Machine-learning estimates, not calculations

{"compound": "NbIr(110)/NaYS2(0001) junction", "method": "surrogate r2SCAN+rVV10", "remark": "this method failed a lab check: work of separation", "work per unit area to separate the interface into two free surfaces [J m-2]": 0.6}
{"compound": "Mg(10-10)/Ta2N(0001) junction", "method": "surrogate r2SCAN+rVV10", "work per unit area to separate the interface into two free surfaces [J m-2]": 3.16}